To the reader: each result here is what a machine-learned model estimates the named functional would give, not a calculation or measurement. Some random noise has been added.

Question: For the Ru(0001)/CrB-type TaB(111) interface after the addition of Cr at an areal density of 11.5 nm^-2 (remark: this method has passed no lab check, and failed one on pairs that react), what is the work of adhesion (energy per area to part the interface into relaxed surfaces, leaving the impurity where the energy is lower) in ML-estimated r2SCAN+rVV10? Answer: about 5.53 J m-2.
ML-estimated r²SCAN work of separation (relaxed separated slabs minus the joined interface, per unit area, with the impurity on its preferred side) for C-ended tungsten carbide-type WC(0001) coated with Cr(110), with a sheet density of 2.7e14 S atoms per cm² at the boundary (remark: not checked against measurements): 6.2 J m-2.
In the ML-estimated r2SCAN+rVV10 description of Rh(111) on HfO2(001) (tetragonal zirconia type) with P at an areal density of 13.1 nm^-2 between them (remark: this method failed a lab check: a work of adhesion's change between two substrates), the impurity-modified work of separation is 0.35 J m-2.
As for an interface holding 4.4e14 H atoms per square centimetre between Pd(001) and CrB-type VB(101) (remark: not checked against measurements), the relaxed separation work (lower of the values for leaving the impurity on the film or on the substrate) with ML-estimated r²SCAN comes out at 3.2 J m-2.
Property: separation energy per unit area (after relaxation, impurity kept on the side that minimizes the energy); system: an interface holding 0.21 ML of B between In(101) and rock salt-type VN(001) (remark: not checked against measurements); ML-estimated r²SCAN value: about 1.0 J m-2.
Using ML-estimated r2SCAN+rVV10, we find that the film-substrate work of separation (including relaxation, with the impurity remaining on the surface where it is more stable) for the Sn(100)/rock salt-type TiN(001) junction incorporating 5.6 atoms of B per square nanometre (remark: this method has passed no lab check, and failed one on pairs that react) is 1.5 J m-2.
For the Ni(001)/X2 oxyorthosilicate-type Y2SiO5(-111) interface after the addition of Al at 4.0 atoms per nm² (remark: not checked against measurements), ML-estimated r²SCAN gives the work of separation (relaxed separated slabs minus the joined interface, per unit area, with the impurity on its preferred side) as 1.3 J m-2.
What does ML-estimated r2SCAN+rVV10 give for the interfacial work of separation of fluorite-type CaF2(110) coated with RuAl(110), with C at a coverage of 0.58 ML at the boundary (remark: this method failed a lab check: a work of adhesion's change between two substrates)? 0.59 J m-2.
With the ML-estimated r2SCAN+rVV10 functional, the interfacial work of separation (both surfaces relaxed, impurity retained by the one that binds it more strongly) for the Al(001)/aluminium diboride-type MgB2(10-11) boundary decorated with 1.0e15 atoms/cm² of O (remark: this method has passed no lab check, and failed one on pairs that react) works out to 1.4 J m-2.
Estimated interfacial work of separation for a film of Cu(111) on pseudobrookite-type Ta3N5(011) with O at a coverage of 0.39 ML at the interface (remark: this method failed its lab check) (ML-estimated r2SCAN+rVV10): about 1.59 J m-2.
According to ML-estimated r²SCAN, the relaxed separation energy per unit area for an interface holding 6.0e14 N atoms per square centimetre between Ti(0001) and FeB-type TiB(210) (remark: not checked against measurements) equals about 3.4 J m-2.
For the Rh(111)/rutile-type MgF2(101) interface with H at an areal density of 3.0 nm^-2 (remark: this method failed a lab check: a work of adhesion's change between two substrates), ML-estimated r2SCAN+rVV10 gives the relaxed separation work (lower of the values for leaving the impurity on the film or on the substrate) as about 0.63 J m-2.
